Surrogate-model predictions

1. polar orthorhombic HfO2, first-neighbour pair formed by I on the O sublattice and an interstitial Fe atom: ML-HSE06 reaction energy gain for I_O(+1) + Fe_i(+2) → I_O–Fe_i(+3) 0 eV